ZrSi on Ge(001) | ML-r2SCAN | γ_int 0.89 J m-2
Hf4CuSi4 on c-BN(110) | ML-r2SCAN | γ_int 2.99 J m-2
PtTe2 on Ge(111) | ML-r2SCAN | γ_int 0.40 J m-2
zinc selenide (110) covered by rhenium | ML-r2SCAN | γ_int 1.81 J m-2
In2AsP(001) covered by PdIn | ML-r2SCAN | γ_int 0.80 J m-2
AlGaN2(10-10) covered by VZn3 | ML-r2SCAN | γ_int 1.64 J m-2
zinc oxide (000-1) covered by LaZn | ML-r2SCAN | γ_int -3.80 J m-2
Nb on InAlP2(001) | ML-r2SCAN | γ_int -0.47 J m-2